Values estimated by a neural network for possibly hypothetical materials.

ML-r²SCAN run on SrYAgZn2 (space group I-4m2) finished: plasmonic quality −ε1/ε2 at 633 nm = 0.85